Estimates, from a fitted model

ML-estimated Debye temperature [kelvin]:
tetragonal Y2ZnGe8 [P4/mmm] 322
SrPt3Si 234
BaClSi 235
Rh15Se15I2 253
orthorhombic RbOsO3 [Pnma] 321
LuCl5Co 188
Ru0.873Co0.15Sb 295
FeNiP 444
Li1.92Na0.08CO3 528
Ca0.75Sr0.25Cl2 252
CrSe2 252
NaS2Ga 265
LaOF2 343
TaReSn 248
cubic Ga7Co3 [Im-3m] 399
Ag3Si11 403
Co5SiPt2 343
Er4Si3 312
cubic ZnCo3Li [Pm-3m] 374
LiCu3Re4O12 436
RbBr0.86Cl0.14 140
HfRh0.8Pt0.2Ge 297
MgGePt2 230
Lu4Ir3O12 354